Surrogate-model predictions

film of rhombohedral HgIn(01-12) on hexagonal WC(11-20)
functional: ML-predicted r2SCAN+rVV10
separation work: 2.3 J m⁻²

film of hexagonal Co(10-11) on rhombohedral NaHoS2(0001)
functional: ML-predicted r2SCAN+rVV10
remark: this method failed a lab check: work of separation
separation work: 0.4 J m⁻²

Sr(111) on Nb2O5(111) (B-type pentoxide structure)
functional: ML-predicted r2SCAN+rVV10
remark: this method failed a lab check: a work of adhesion's change between two substrates
ideal work of separation (W_sep): 1.9 J m⁻²

film of face-centered cubic Rh(111) on tetragonal Pd4Se(100)
functional: ML-predicted r2SCAN+rVV10
separation work: 3.6 J m⁻²

La(001) on ZrC(001) (rock salt structure)
functional: ML-predicted r2SCAN+rVV10
remark: this method has passed no lab check, and failed one on pairs that react
ideal work of separation (W_sep): 2 J m⁻²

film of tetragonal WB(001) on cubic CoSi2(111)
functional: ML-predicted r2SCAN+rVV10
separation work: 3.5 J m⁻²

R-3m Ba3As2O8(0001) on I4/mmm Ba3In2O6(001)
functional: ML-predicted r2SCAN+rVV10
separation work: 0.7 J m⁻²

film of cubic LaH2(111) on trigonal BaMg2As2(0001)
functional: ML-predicted r2SCAN+rVV10
remark: this method failed a lab check: work of separation
separation work: 1 J m⁻²

film of InSe(0001) [P6_3/mmc] on tetragonal BaTe2(112)
functional: ML-predicted r2SCAN+rVV10
separation work: 0.3 J m⁻²

film of orthorhombic YGe(010) on AlB2-type ThNi2(10-10)
functional: ML-predicted r2SCAN+rVV10
separation work: 4 J m⁻²

film of rhombohedral PdCoO2(01-15) on hexagonal V2AlC(0001)
functional: ML-predicted r2SCAN+rVV10
separation work: 4.7 J m⁻²

film of cubic Ir(100) on cubic PbTiO3(110)
functional: ML-predicted r2SCAN+rVV10
remark: this method failed a lab check: work of separation
separation work: 2.1 J m⁻²

film of P-Ti3AlC(111) on orthorhombic Ni3B(010)
functional: ML-predicted r2SCAN+rVV10
separation work: 5.4 J m⁻²

film of trigonal Ti3O(10-10) on C-type Lu2Si2O7(110)
functional: ML-predicted r2SCAN+rVV10
remark: this method failed a lab check: work of separation
separation work: 1.7 J m⁻²

film of face-centered cubic Pt(100) on cubic Na2S(111)
functional: ML-predicted r2SCAN+rVV10
remark: this method failed a lab check: work of separation
separation work: 0.9 J m⁻²

film of rhombohedral MoB2(10-11) on B2 LiTl(110)
functional: ML-predicted r2SCAN+rVV10
separation work: 2.2 J m⁻²

film of tetragonal CuAl2(110) on bcc Cs(111)
functional: ML-predicted r2SCAN+rVV10
separation work: 0.9 J m⁻²

film of cubic antiperovskite Ca3PN(110) on hexagonal LaBr3(11-20)
functional: ML-predicted r2SCAN+rVV10
separation work: 0.6 J m⁻²

Im-3m Cr(110) on F-43m AlSb(110)
functional: ML-predicted r2SCAN+rVV10
remark: this method failed a lab check: work of separation
separation work: 2.2 J m⁻²

film of body-centered cubic Nb(110) on orthorhombic BiTaO4(010)
functional: ML-predicted r2SCAN+rVV10
remark: this method failed a lab check: work of separation
separation work: 1.8 J m⁻²

film of hexagonal Nb3Te4(10-10) on cubic ZrO2(111)
functional: ML-predicted r2SCAN+rVV10
remark: this method failed a lab check: work of separation
separation work: 1.1 J m⁻²

film of cubic MgAu(111) on tetragonal SnO2(110)
functional: ML-predicted r2SCAN+rVV10
remark: this method failed a lab check: work of separation
separation work: 1.8 J m⁻²

film of monoclinic TaTe2(20-1) on WC-type ZrTe(10-11)
functional: ML-predicted r2SCAN+rVV10
separation work: 1.3 J m⁻²

film of orthorhombic perovskite BaTiO3(100) on tetragonal Si3Ge(110) [diamond structure (100)]
functional: ML-predicted r2SCAN+rVV10
separation work: 1.9 J m⁻²

film of CuAu-I-type MnPt(001) on B3 BeTe(100)
functional: ML-predicted r2SCAN+rVV10
remark: this method failed a lab check: work of separation
separation work: 1.9 J m⁻²

film of cubic ScPt3(100) on monoclinic Y2S3(10-1)
functional: ML-predicted r2SCAN+rVV10
remark: this method failed a lab check: work of separation
separation work: 1.7 J m⁻²

film of orthorhombic RuB2(110) on trigonal Si3N4(10-10)
functional: ML-predicted r2SCAN+rVV10
remark: this method failed a lab check: work of separation
separation work: 2.5 J m⁻²

P63/mmc Cd(0001) on Cmcm Gd3NbO7(111)
functional: ML-predicted r2SCAN+rVV10
remark: this method failed a lab check: work of separation
separation work: 0.6 J m⁻²

film of tetragonal Zr2Ni(101) on orthorhombic ZrPtGe(001)
functional: ML-predicted r2SCAN+rVV10
separation work: 4.1 J m⁻²

film of body-centered cubic Li(100) on hexagonal Mg(0001)
functional: ML-predicted r2SCAN+rVV10
separation work: 1 J m⁻²

film of tetragonal MoO2(001) on cubic BaS(100)
functional: ML-predicted r2SCAN+rVV10
remark: this method failed a lab check: work of separation
separation work: 0.9 J m⁻²

film of hexagonal Tc(10-11) on L12 Ni3Si(110)
functional: ML-predicted r2SCAN+rVV10
separation work: 5.1 J m⁻²